Machine-learning estimates, not calculations

LaSn3(111) [Pm-3m] on top of Au(100) [Fm-3m]; surrogate r²SCAN+rVV10; work of separation per unit area 2.18 J/m²